These calculated values have been blurred a little, so none is exact

ZrO2 (space group P21/c), Ge interstitial, q = 0, monoclinic; approximate HSE06; rate-limiting migration barrier (within the (1 0 0) plane): 2.51 eV